# Estimates from a network trained on simulations (not first-principles results)

[ML-DFT (r2SCAN)] a-SiO2/(Lu,Zr)O_x/a-HfO2 (interlayer with Lu:Zr = 50:50 and 10.9×10¹⁴ cations cm⁻²) (remark: a learned potential made the glass; this method failed a lab check; the HfO2 is largely crystalline): threshold shift = -0.143 V